Estimates from a network trained on simulations (not calculations)

Calculations on Si on Ga's site in NaHg2GaS4 (Pmn21) with ML-r2SCAN with HSE06 band edges (remark: further charges may be stable) yield a (+1/0) level relative to the valence band maximum of 1.8 eV.